These calculated values have been blurred a little, so none is exact.

The predicted Eb for neutral pair from neutral constituents (positive if bound) for the Gaᵢ–Ca_Ga complex in wurtzite GaN, using approximate HSE06 hybrid DFT, is about 3.67 eV.
For the Hᵢ–Fe_Ga complex in α-GaN, the Eb for neutral pair from neutral constituents (positive if bound) expected from approximate HSE06 hybrid DFT is about 1.61 eV.
Using approximate HSE06 hybrid DFT, we find that the Eb for neutral pair from neutral constituents (positive if bound) for the Ta_Sn–N_O complex in rutile SnO₂ (P4₂/mnm, #136) is about 1.4 eV.
In this work, the Eb for neutral pair from neutral constituents (positive if bound) for the S_O–Nb_Hf complex in monoclinic HfO₂ (P2₁/c, #14) (remark: a level of Nb_Hf–S_O may be missing) at the approximate HSE06 hybrid DFT level is about 0.3 eV.
Next is the Si_Ga–Al_Zn complex in InGaZnO₄ (P2/m, #10, an ordered alloy), where approximate HSE06 hybrid DFT puts the Eb for neutral pair from neutral constituents (positive if bound) at about -0.63 eV.
For reference, the approximate HSE06 hybrid DFT Eb for neutral pair from neutral constituents (positive if bound) for the Si_Al–C_O complex in α-Al₂O₃ is about 5.45 eV.
Approximate HSE06 hybrid DFT predicts the Eb for neutral pair from neutral constituents (positive if bound) for the Zr_Sc–N_O complex in C-type Sc₂O₃ to be about 3.96 eV.
Checked the approximate HSE06 hybrid DFT Eb for neutral pair from neutral constituents (positive if bound) for the Nb_W–N_Se complex in 2H-WSe₂ and got 0.3 eV.
For a system consisting of the Mg_Hf–La_Zr complex in ordered Hf₀.₅Zr₀.₅O₂ (Pc, #7, an ordered alloy) (remark: the host may rearrange around La_Zr–Mg_Hf(0); the host may rearrange around Mg_Hf(0)), the approximate HSE06 hybrid DFT Eb for neutral pair from neutral constituents (positive if bound) is about 0.95 eV.
We consider the Beᵢ–Al_Ga complex in wurtzite GaN, for which the approximate HSE06 hybrid DFT Eb for neutral pair from neutral constituents (positive if bound) is -0.04 eV.
For the Zr_In–Ga_In complex in bixbyite In₂O₃, the approximate HSE06 hybrid DFT Eb for neutral pair from neutral constituents (positive if bound) is about -0.03 eV.
At the approximate HSE06 hybrid DFT level, the Eb for neutral pair from neutral constituents (positive if bound) for the Hᵢ–F_O complex in argutite (GeO₂) is -0.47 eV.
The approximate HSE06 hybrid DFT Eb for neutral pair from neutral constituents (positive if bound) for O on Se's site next to Ta on W's site in 2H-WSe2 (P63/mmc) is 0.5 eV.
The entry for N on O's site next to interstitial Cu in α-quartz SiO2 (P3221) records the approximate HSE06 hybrid DFT Eb for neutral pair from neutral constituents (positive if bound) as about 5.48 eV.
Q: What is the approximate HSE06 hybrid DFT Eb for neutral pair from neutral constituents (positive if bound) for the Zr_Ga–Ca_Ga complex in β-Ga₂O₃? A: 4.06 eV.
